These calculated values have been blurred a little, so none is exact

monoclinic HfO2 [P21/c], Mg_Hf-S_O complex; approximate HSE06; thermodynamic charge transition level (0/-2) from the valence band: 2.89 eV
zinc-blende CdTe, silver atom occupying a cadmium site; approximate HSE06; 0/-1 level, VBM-referenced: -0.07 eV
diamond, Al occupying one C site directly beside As substituting for C; approximate HSE06; +1/0 thermodynamic level (from VBM): 1.23 eV
silicon, Au_Si-B_Si complex; approximate HSE06; 0/-1 ionization level above the VBM: -0.04 eV
anatase TiO2, nearest-neighbor pair of a hydrogen atom at an interstitial site and a vacant oxygen site; approximate HSE06 (remark: the atom fills the vacancy); +3/+1 charge-state transition energy above the VBM: 3.26 eV
crystalline InGaZnO4, with Ga and Zn ordered in rows, substitutional N on the O sublattice next to a vacant In site; approximate HSE06; transition level above valence band (0/-3): 2.65 eV
HfZrO4 [Pc], Ga at a site normally held by Hf immediately neighbouring a single O vacancy, an ordered alloy; approximate HSE06; transition level above valence band (+2/+1): -0.06 eV
wurtzite AlN, first-neighbour pair formed by a single Sc atom replacing Al and Ti on the Al sublattice; approximate HSE06; (0/-1) level measured from the valence band maximum: 4.32 eV
bulk 2H-MoS2, C_S-F_S complex; approximate HSE06; -1/-2 ionization level above the VBM: 1.06 eV
bixbyite In2O3 [Ia-3], first-neighbour pair formed by the Zn_In substitutional defect and Zr substituting for In; approximate HSE06; +1/0 level, VBM-referenced: 0.64 eV
α-quartz SiO2, complex of tin substituting for silicon and tin at a silicon site; approximate HSE06; position of the 0/-1 level above the VBM: 6.06 eV
wurtzite GaN, nearest-neighbor pair of a F interstitial and interstitial F; approximate HSE06 (remark: the host may rearrange around F_i–F_i(+1)); ε(+1/-1) − E_V: 1.5 eV
zinc-blende BAs, As_B-Si_B pair; approximate HSE06; transition level above valence band (+2/+1): 0.82 eV
bixbyite Y2O3, O interstitial; approximate HSE06; 0/-2 level, VBM-referenced: 1.99 eV
alpha-Al2O3 [R-3c], N on O's site; approximate HSE06; E(+3/+2) − E_VBM: 0.85 eV
monoclinic ZrO2, Ca substituting for Zr next to Mg substituting for Zr; approximate HSE06 (remark: the host may rearrange around Ca_Zr–Mg_Zr(-2)); ε(-2/-4) above the valence band maximum: 1.59 eV
MgO [Fm-3m], vacancy left by a missing O atom as a nearest neighbour of Ga on the Mg sublattice; approximate HSE06; thermodynamic charge transition level (+3/+2) from the valence band: 2.17 eV
beta-Ga2O3 [C2/m], Zr in place of one Ga atom beside Li at a Ga site; approximate HSE06; ε(+2/+1) above the valence band maximum: 0.25 eV
cubic BN, C on B's site next to O on N's site; approximate HSE06; 0/-1 level, VBM-referenced: 5.43 eV
2H-WSe2 [P63/mmc], Se vacancy paired with a V_W vacancy; approximate HSE06 (remark: a lower state of v_Se–v_W(-1) may be missing; the host may rearrange around v_Se–v_W(-2)); -1/-2 level, VBM-referenced: 1.35 eV
SiGe, ordered as zinc blende (the real alloy is random), B on Si's site next to a vacancy of Ge; approximate HSE06 (remark: B_Si–v_Ge(0) can rearrange into a lower defect; B_Si–v_Ge(-1) can rearrange into a lower defect); transition level above valence band (0/-1): 0.82 eV
rutile SnO2, N_O-Zn_Sn complex; approximate HSE06 (remark: N_O–Zn_Sn(+5) may not be converged); +5/+3 thermodynamic level (from VBM): 0.54 eV
beta-Si3N4 [P63/m], single Hf atom replacing Si in the first coordination shell of the C-on-Si substitution; approximate HSE06; location of ε(-2/-3) above the valence band edge: 5.08 eV
A-La2O3, complex of Si replacing a La atom and Y on the La site; approximate HSE06 (remark: Si_La–Y_La(-1) has rearranged away from the named sites; the host may rearrange around Si_La–Y_La(-1)); thermodynamic charge transition level (+1/-1) from the valence band: 3.85 eV